Estimates for ideal, clean interfaces

Within ML-predicted r²SCAN+rVV10, CdZnTe2(100) [zincblende (110)] with a Cu(100) overlayer (remark: this method failed a lab check: work of separation) is found to have a work of separation of 1.3 J/m².